Task: estimate the ML-r2SCAN result for monoclinic Ir1 V4 W1 in C2/m.
Answer: plasma frequency ω_p 4.84 eV

Q: What does ML-r2SCAN give for monoclinic Ge1 Rh1 V2 in P21/m?
A: The plasma frequency ω_p is 2.88 eV.

Q: What does ML-r2SCAN give for tetragonal Cu1 Ge3 Mg4 Ni1 Sc1 in P4/mmm?
A: The plasma frequency ω_p is 4.34 eV.

Q: What does ML-r2SCAN give for rhombohedral Co1 Fe6 Pd1 in R-3m?
A: The plasma frequency ω_p is 5.83 eV.

Task: estimate the ML-r2SCAN result for LaRh4Sb2 in P42/mnm.
Answer: plasma frequency ω_p 3.15 eV

Task: estimate the ML-r2SCAN result for tetragonal Al2 Au3 Ca2 Pt2 in P4/mmm.
Answer: plasma frequency ω_p 5.11 eV

Task: estimate the ML-r2SCAN, from the Fermi surface result for tetragonal Ga7 Ir5 Mn2 Sm4 in I41/acd.
Answer: average plasma frequency 1.91 eV

Task: estimate the ML-r2SCAN result for Nb5Ni4Fe in P4/mmm.
Answer: plasma frequency ω_p 4.95 eV

Task: estimate the ML-r2SCAN result for VZr4 in I4/m.
Answer: plasma frequency ω_p 3.19 eV

Q: What does ML-r2SCAN give for monoclinic Re1 Sc2 Ta3 in P21/m?
A: The plasma frequency ω_p is 2.92 eV.

Task: estimate the ML-r2SCAN result for tetragonal Al1 Mo2 Pd1 in P4/mmm.
Answer: plasma frequency ω_p 5.32 eV

Q: What does ML-r2SCAN give for tetragonal C1 Mn1 Pt1 Sc2 in P4/mmm?
A: The plasma frequency ω_p is 3.59 eV.